Note: every value here is a machine-learned estimate of the named method's result; none was calculated or measured. Some random noise has been added.

For the binding energy (energy released when two neutral defects form a neutral pair) for a defect pair in SiGe with Fe at an interstitial site next to Sc at a site normally held by Ge, the ML-HSE06 value is about 2.5 eV.
Applied to the defect formed when a vacant lattice site captures an interstitial Fe atom in germanium, ML-HSE06 gives the pair binding energy (neutral charge states, negative if unbound) as 3.3 eV.
For a complex of substitutional Hf and the Y_Si substitutional defect at nearest-neighbour separation in silicon, we find the ML-HSE06 binding energy (separated minus paired, all defects neutral) to be about 1.95 eV.
Checked the ML-HSE06 binding energy of the added interstitial for a vacant site bordered by three In in substitutional positions in silicon with an extra H atom between lattice sites attached (remark: all defects neutral) and got 2.3 eV.
The entry for a pair of adjacent defects in Si (Fd-3m) comprising the Pd-on-Si substitution and vanadium at an interstitial site records the ML-HSE06 binding energy (neutral pair relative to its separate neutral parts, positive if bound) as 1.92 eV.
System: the Nb_i defect added to a vacancy decorated with two Bi on adjacent substitutional sites in Si (Fd-3m); functional: ML-HSE06; interstitial detachment energy (cost of moving the added interstitial far from the cluster, all species neutral): 2.3 eV.
The table lists the ML-HSE06 pairing energy (isolated neutral defects minus neutral pair, positive if bound) for W on the Ge sublattice adjacent to one Pd atom in place of a host Ge atom in Ge (Fd-3m) as about 0.7 eV.
The ML-HSE06 number for the binding energy (separated minus paired, all defects neutral) of the nearest-neighbour pair of a substitutional Sb atom and substitutional Pd in Si is about 1.3 eV.
For the complex formed when one Nb atom in an interstitial position joins a complex of one vacancy and three Bi on adjoining lattice sites in germanium, the ML-HSE06 sequential binding energy (energy with which the preformed neutral cluster holds one further neutral interstitial) is about 1.2 eV.
If ML-HSE06 is used for one P atom in place of a host Ge atom with a single Co interstitial as its nearest neighbour in SiGe, ordered as zinc blende (the real alloy is random), the resulting binding energy (energy released when two neutral defects form a neutral pair) is about 1.1 eV.
The table lists the ML-HSE06 incremental binding energy (separate cluster and interstitial minus the combined complex, all neutral) for the C interstitial bound to a cluster of two P substituted next to a vacancy in Si as 3.6 eV.
For the neutral-pair binding energy for Cu on a host lattice site and the B_i defect in adjacent positions in the germanium lattice, the ML-HSE06 value is about 2.6 eV.
Density functional theory with ML-HSE06 puts the pair binding energy for Li on the Ge sublattice as a nearest neighbour of one Cu atom in an interstitial position in Ge (remark: all defects neutral) at about 1.8 eV.
